# Approximate values from a learned model (not calculations)

| formula | functional | W_ad (unrelaxed) [J/m²] |
|---|---|---|
| monolayer HfS2 on Rh(111) | ML-r²SCAN+rVV10 | 1.64 |
| monolayer BiOI on Cu3Au(111) | ML-r²SCAN+rVV10 | 0.47 |
| monolayer MoTe2 on Fe(100) | ML-r²SCAN+rVV10 | 1.21 |
| ML HfSe2 in contact with Nb2CS2 | ML-r²SCAN+rVV10 | 0.28 |
| ML MoSe2 in contact with NiTe2 | ML-r²SCAN+rVV10 | 0.30 |
| ML MoSi2N4 in contact with Cu(111) | ML-r²SCAN+rVV10 | 0.44 |
| ML MoSe2 in contact with CuZn(110) | ML-r²SCAN+rVV10 | 0.67 |
| ML SnSe2 in contact with NbSe2 | ML-r²SCAN+rVV10 | 0.25 |
| monolayer α-In2Se3 (octahedral In down) on TiN(100) | ML-r²SCAN+rVV10 | 1.04 |
| ML SnS in contact with Mo(110) | ML-r²SCAN+rVV10 | 3.93 |
| ML SnSe in contact with NbS2 | ML-r²SCAN+rVV10 | 0.49 |
| monolayer ZrNCl on ZrSiS | ML-r²SCAN+rVV10 | 0.24 |
| ML Bi2Se3 in contact with Ta(111) | ML-r²SCAN+rVV10 | 5.85 |
| monolayer SnS2 on WSi2(110) | ML-r²SCAN+rVV10 | 3.17 |
| monolayer GaTe on TaN(100) | ML-r²SCAN+rVV10 | 1.34 |
| monolayer ZrS2 on Re(10-10) | ML-r²SCAN+rVV10 | 2.69 |